The numbers that follow are not calculations or measurements: all are machine-learned estimates of what the specified method would give. Some random noise has been added.

Turning to the C interstitial as a nearest neighbour of Bi on the Ga sublattice in zinc-blende GaAs, the ML-predicted HSE06 neutral binding energy (referenced to the two isolated neutral defects, positive if pairing is favoured) amounts to 0.9 eV.
ML-predicted HSE06 | Hf substituting for Si and one Ti atom in an interstitial position on neighbouring sites in silicon | defect-pair binding energy (all species neutral, positive for attraction) | about 0.80 eV
For the work of adhesion (energy per area to part the interface into relaxed surfaces, leaving the impurity where the energy is lower) of the Sb(0001)/MnP-type NiSi(011) interface after the addition of 4.0 N atoms per square nanometre (remark: not checked against measurements), ML-predicted r2SCAN yields 0.8 J/m².
What does ML-predicted r2SCAN give for the bulk-to-interface transfer energy (dopant energy at the best interface site minus that in the semiconductor) of one Zr atom in an interstitial position at the junction of LaTe and SiGe(001) (remark: an idealized interface)? -1.6 eV.
The value we adopt for the ML-predicted HSE06 neutral-interstitial binding energy of Al at an interstitial site added to the S3V complex in Si (Fd-3m) is 2.65 eV.
When H substituting for O as a nearest neighbour of the Pt_i defect in orthorhombic Si2N2O is treated with ML-predicted HSE06, the neutral-pair binding energy is about 4.5 eV.
